Output of a DFT surrogate for materials that may not exist (not calculations).

Calculations on a Re2Se3S(210) slab [P42/n, No. 86] with ML-r²SCAN+rVV10 yield an E_surf of 0.89 J/m2. Calculations on CaBeZn4O6 (calcium beryllium zinc oxide) [P21, No. 4] with ML-r2SCAN yield a high-frequency dielectric constant of 3.84. With ML-r2SCAN, we obtain for a ScCdCF(10-10) slab [P63mc, No. 186] an ionization energy of 4.00 eV. Calculations on Ti5Sn3Ge12PdRu7 [I4/mcm, No. 140] with ML-r2SCAN yield a plasma frequency of 1.87 eV.